It is known that praseodymium tantalum molybdenum oxide (Pr₂Ta₂MoO₁₁) has an ML-estimated band gap of 2.00 electronvolts.

"Cs₁.₉₉K₀.₀₁AgBiBr₆","ML-estimated bandgap","1.9 electron volts"

Keep in mind that the ML-estimated band gap of terbium tin nitride (Tb₅Sn₃N₉) is 1.34 eV.

The ML-estimated band gap E_g characteristic of Eu1 Ga4 P1 Se10 Tl1 is 2.1 eV.